Surrogate-model predictions for materials that may not exist

BaSnAsP (Cc), (010) surface
functional: ML-r²SCAN+rVV10
E<sub>vac</sub> − E<sub>VBM</sub>: 4.12 eV

tetragonal Ti-Al-Ir-Pd compound Ti<sub>6</sub>Al<sub>5</sub>Ir<sub>5</sub>Pd<sub>4</sub> (P-42m, #111)
functional: ML-DFT-r2SCAN
plasma energy: 2.53 eV

hexagonal Mg<sub>6</sub>CoTe<sub>2</sub> (magnesium cobalt telluride) (P-62m, #189)
functional: ML-r²SCAN+U
remark: without LO-TO splitting
highest Γ-point phonon frequency: 303 cm^-1

amorphous Ge26Sb19As7Se48
functional: ML-r²SCAN+D3
remark: a learned potential made the glass
estimated gap without tail states: 1.35 eV

interface between Cu<sub>3</sub>Sc and HfO<sub>2</sub>
functional: ML-DFT-r2SCAN
remark: a learned potential made the glass
unrelaxed W<sub>ad</sub>: 2.98 J/m²

(010)-oriented monoclinic Mn-Ni-Au compound Mn<sub>2</sub>NiAu<sub>6</sub> surface (C2/m, #12)
functional: ML-DFT-r2SCAN
electron work function: 4.80 eV

rhombohedral LaNb<sub>3</sub>Si<sub>7</sub> (lanthanum niobium silicide) (R-3c, #167)
functional: ML-DFT-r2SCAN
plasma energy: 2.42 eV

hexagonal Mo<sub>2</sub>GaC (10-10)/TiO<sub>2</sub> (101) [I4<sub>1</sub>/amd] interface
functional: ML-r²SCAN+rVV10
remark: this method failed a lab check
work of separation (WoS): 0.86 J/m²